At the ML-r2SCAN+rVV10 with HSE06 band edges level, Pd incorporated on the In sublattice (Pd_In) in InAlTe3 in Cc (in the growth that favours it most) (remark: further charges may be stable) shows a midgap formation energy of 1.43 eV.
According to ML-r2SCAN+rVV10 with HSE06 band edges, an interstitial H atom (H_i) in Cd2Ge2As3P in C2 (in the growth that favours it most) (remark: further charges may be stable) has a midgap formation energy of 1.31 eV.